Estimated by a model fitted to DFT

4H-SiC, nickel–gold defect pair (Ni_C–Au_C) by ML-predicted HSE06 -> binding energy of the complex (positive = bound) for Au_C′ + Ni_C× ⇌ (Au_C–Ni_C)′ 1.5 eV
monoclinic HfO₂ [P2₁/c], niobium–molybdenum defect pair (Nb_Hf–Mo_Hf) by estimated HSE06 (remark: shallow levels aren't counted) -> (0/1-) acceptor level above the valence band 4.45 eV